# Values estimated by a neural network for possibly hypothetical materials (not simulated directly)

When the CdZnTe2 (100) [zincblende (110)]/CuMnO2 (01-12) [R-3m] interface is calculated with ML-r²SCAN+rVV10 with HSE06 band edges, the valence band discontinuity ΔEv (positive if higher in CdZnTe2) is 0.54 eV.
When the MnTe (10-10)/BaO (100) interface, lattice match 2 is calculated with ML-r²SCAN+rVV10 with HSE06 band edges, the valence band discontinuity ΔEv (positive if higher in MnTe) is -0.32 eV.
When the RbCl (110)/Ba2ZnSb2 (011) interface is calculated with ML-r²SCAN+rVV10 with HSE06 band edges, the valence band discontinuity ΔEv (positive if higher in RbCl) is -4.80 eV.
When the Ta2O5 (100)/CaAl4O7 (100) interface is calculated with ML-r²SCAN+rVV10 with HSE06 band edges, the valence band discontinuity ΔEv (positive if higher in Ta2O5) is -0.39 eV.
We ran ML-r²SCAN+rVV10 with HSE06 band edges on the CaZrO3 (001)/trigonal SiO2 (10-10) interface and found that its valence band discontinuity ΔEv (positive if higher in CaZrO3) is 1.13 eV.
When the SiO2 (100) [P41212]/SrMg2Sb2 (10-11) interface is calculated with ML-r²SCAN+rVV10 with HSE06 band edges, the valence band discontinuity ΔEv (positive if higher in SiO2) is -4.43 eV.
We ran ML-r²SCAN+rVV10 with HSE06 band edges on the Sc2O2S (0001)/CuInS2 (110) interface and found that its valence band discontinuity ΔEv (positive if higher in Sc2O2S) is -0.88 eV.
We ran ML-r²SCAN+rVV10 with HSE06 band edges on Pnnm FeP2(010) on P63/mmc Na3P(10-10), fit 2 and found that its valence band discontinuity ΔEv (positive if higher in FeP2) is -0.52 eV.
We ran ML-r²SCAN+rVV10 with HSE06 band edges on the RbO (001)/Cr2O3 (01-12) interface and found that its valence band discontinuity ΔEv (positive if higher in RbO) is 2.44 eV.
When the Si (100)/TaON (100) interface is calculated with ML-r²SCAN+rVV10 with HSE06 band edges, the valence band discontinuity ΔEv (positive if higher in Si) is 2.38 eV.
We ran ML-r²SCAN+rVV10 with HSE06 band edges on P63/mmc LiNbO2(0001) on F-43m ZnTe(100) and found that its valence band discontinuity ΔEv (positive if higher in LiNbO2) is 0.97 eV.
We ran ML-r²SCAN+rVV10 with HSE06 band edges on F-43m YNiBi(110) on R-3m LiRhO2(10-14) and found that its valence band discontinuity ΔEv (positive if higher in YNiBi) is 1.67 eV.
We ran ML-r²SCAN+rVV10 with HSE06 band edges on the AlGaAs2 (112) [zincblende (110)]/ScAlN2 (010) [wurtzite (10-10)] interface and found that its valence band discontinuity ΔEv (positive if higher in AlGaAs2) is 1.74 eV.
When the Ag2BaGeS4 (110)/ferroelectric orthorhombic ZrO2 (210) interface is calculated with ML-r²SCAN+rVV10 with HSE06 band edges, the valence band discontinuity ΔEv (positive if higher in Ag2BaGeS4) is 2.90 eV.
We ran ML-r²SCAN+rVV10 with HSE06 band edges on the LiNbO2 (0001)/ilmenite-type CaSnO3 (0001) interface and found that its valence band discontinuity ΔEv (positive if higher in LiNbO2) is 4.15 eV.
We ran ML-r²SCAN+rVV10 with HSE06 band edges on the BeTe (110)/Si (111) interface and found that its valence band discontinuity ΔEv (positive if higher in BeTe) is -0.66 eV.